| formula | method | remark | electron barrier from In0.3125Ga0.6875As0.9375Sb0.0625 into In0.3125Al0.6875As [eV] |
|---|---|---|---|
| In0.3125Ga0.6875As0.9375Sb0.0625/In0.3125Al0.6875As heterostructure (substrate: GaAs(001)) | ML-HSE06 + spin-orbit coupling | this method failed a lab check | 0.5 |